ML estimates for possibly hypothetical materials.

non-crystalline Si0.16Sb0.84
functional: ML-r2SCAN+D3
remark: a learned potential made the glass
energy of formation: 0.02 eV/atom

non-crystalline Ta0.61Hf0.24Zr0.15O2.305
functional: ML-r2SCAN+rVV10
remark: a learned potential made the glass
formation energy E_f: -3.27 eV/atom

crystalline Sc3Hf on amorphous HfO2
functional: ML-r²SCAN
remark: a learned potential made the glass; this method failed a lab check
effective work function: 3.44 eV

Ru2PtO6 (P31m, trigonal), (10-10) facet
functional: ML-BEEF-vdW, on RPBE's structures
energy of adsorption Ead of sulfur at the BEEF-vdW level: -0.26 eV

Bi2CdZrO6 (P21/c, monoclinic)
functional: ML-r²SCAN
heat of formation: -1.98 eV/atom

Mg16Co15SnGe16 (I-42m, tetragonal)
functional: ML-GGA-PBEsol
modulus of elasticity in shear: 49 GPa

WMo2N6 (R-3m, rhombohedral), one tungsten and one molybdenum atom with their lattice sites swapped, charge: 0
functional: ML-r²SCAN
swap energy ΔE_swap for two nearby atoms: -0.13 eV

ZnAlVF6 (P4/nmm, tetragonal), (001) facet, from the bulk band edges
functional: ML-HSE06
ionization potential: 5.14 eV

Ti2O3(NO3)2 (P-1, triclinic)
functional: ML-r2SCAN+U
heat of formation: -1.64 eV/atom

Gd2BiO2(001) [I4/mmm]/HfS2(0001) [P-3m1] stack
functional: ML-r2SCAN+rVV10
remark: this method failed a lab check
separation work: 1.94 J/m²

YNb14Se4S11 (P-4, tetragonal)
functional: ML-r²SCAN
remark: without LO-TO splitting
highest Γ-point phonon frequency: 403 cm^-1

R-3 ZnPtF6(01-12) on F-43m InP(111)B
functional: ML-r2SCAN+rVV10 with HSE06 band edges
VBO (ZnPtF6 − InP): -2.95 eV

La2GeS5 (P21/c), at 300 K
functional: ML-r2SCAN+rVV10
isotopically pure κph: 1.72 W m⁻¹ K⁻¹

non-crystalline W0.69Al0.2Nb0.11O2.645
functional: ML-r²SCAN
remark: a learned potential made the glass
static k value: 9.1

CoV2O6 (C2/c, monoclinic)
functional: ML-r2SCAN+U
electron effective mass m*: 5.2 m_e

Ba3VO5 (I4/mcm, tetragonal), (102) facet, from the bulk band edges
functional: ML-r2SCAN+U
ionization potential: 2.34 eV